| compound | symmetry | case | method | remark | result |
|---|---|---|---|---|---|
| interface of AgNbO₃ with BaSnO₃, strained to SrZr₀.₅Ti₀.₅O₃ (001) | - | - | an ML model of a dielectric-dependent hybrid + spin-orbit coupling | this method failed a lab check | hole barrier from the first layer into the second 1.28 eV |
| hexagonal Hf₃SbSn₂ | P6₃/mmc | (101̄0) slab | ML-r2SCAN meta-GGA | - | work function 4.26 eV |
| triclinic C₈H₈HoNO₉ | P1̄ | - | ML-r2SCAN meta-GGA | 4f levels left out | predicted band gap 3.24 eV |
| monoclinic Ba₃Ag₃Ga | C2/m | - | ML-r2SCAN meta-GGA | - | plasma frequency 2.12 eV |
| orthorhombic Ba₄Mg₄O₁₁ | Cmmm | - | ML-r2SCAN+U | - | hole mass 2.72 m_e |
| orthorhombic Cu₂ZnGeSe₂S₂ | Pmn2₁ | Pd incorporated on the Ge sublattice | ML-HSE06 hybrid DFT | further charges may be stable | transition level above valence band (+1/0) 0.03 eV |
| YIn on diamond(110) | - | - | ML-r2SCAN with HSE06 band edges | this method failed a lab check | electron barrier 4.30 eV |
| film of MoIr on Ga₂AsSb(110) | - | - | ML-r2SCAN meta-GGA | - | interface energy 1.02 J/m² |
| Ti2AlN on ZnO(0001) | - | - | ML-r2SCAN meta-GGA | - | interface energy -4.73 J/m² |
| P63/mmc Ru(10-10) on R-3m Sb2Te3(0001) | - | - | ML-r2SCAN+rVV10 | this method failed a lab check | work of separation 2.36 J/m² |
| cubic Co₃Si | Pm3̄n | - | ML-DFT (PBEsol) | - | bulk modulus 254 GPa |
| Tl3Mg3O8 | P21 | - | ML-r2SCAN meta-GGA | - | predicted band gap 0.27 eV |